# Machine-learning estimates for materials that may not exist

[ML-DFT (r2SCAN)] trigonal HoFeCoSi2 (holmium iron cobalt silicide) [P-3m1]: solar energy absorption of an opaque layer = 47.8 %